Machine-learning estimates, not calculations

Compound & Functional & Remark & Result \\
\hline
PtGe(011)/TmMg(100) junction & surrogate r2SCAN+rVV10 & - & separation work 3.35 J m⁻² \\
R-3c Zr3O(11-23) on I-42m Zr3GeO8(101) & surrogate r2SCAN+rVV10 & this method failed a lab check: work of separation & separation work 3.09 J m⁻² \\
Rh2P(111)/ScPt3(111) junction & surrogate r2SCAN+rVV10 & - & separation work 3.05 J m⁻² \\
Ta4AlC3(0001)/VFeSb(110) junction & surrogate r2SCAN+rVV10 & this method failed a lab check: work of separation & separation work 4.11 J m⁻² \\
P42/mnm MgSb2O6(100) on F-43m BP(100) & surrogate r2SCAN+rVV10 & - & separation work 3.7 J m⁻² \\
P6/mmm HfB2(0001) on P63mc CdSe(0001)B & surrogate r2SCAN+rVV10 & this method failed a lab check: work of separation & separation work 3.07 J m⁻² \\
I4/mmm Sr4As2O(001) on P4/mmm K2PtCl4(001) & surrogate r2SCAN+rVV10 & - & separation work 0.47 J m⁻² \\
CuPd(110) on an IrO2(101) substrate & surrogate r2SCAN+rVV10 & this method has passed no lab check, and failed one on pairs that react & ideal work of separation (W_sep) 2.21 J m⁻² \\
Pnma FeB(110) on Pm-3m SrMg(100) & surrogate r2SCAN+rVV10 & - & separation work 2.42 J m⁻² \\
TiH2(112)/As2Te3(100) junction & surrogate r2SCAN+rVV10 & this method failed a lab check: work of separation & separation work 0.7 J m⁻² \\
VN(100)/Cs2O(0001) junction & surrogate r2SCAN+rVV10 & this method failed a lab check: work of separation & separation work 0.39 J m⁻² \\
TiO2(100) [P42/mnm]/GdTaO4(010) junction & surrogate r2SCAN+rVV10 & - & separation work 1.16 J m⁻² \\
Fm-3m TaC(100) on P6/mmm MgB2(10-11) & surrogate r2SCAN+rVV10 & - & separation work 2.06 J m⁻² \\
cubic NbN(100)/InTe(111) junction & surrogate r2SCAN+rVV10 & - & separation work 1.06 J m⁻² \\
Fm-3m NbC(100) on P42/mnm SnO2(110) & surrogate r2SCAN+rVV10 & this method failed a lab check: work of separation & separation work 1.18 J m⁻² \\
LiI(111)/SrS(100) junction & surrogate r2SCAN+rVV10 & - & separation work 0.52 J m⁻² \\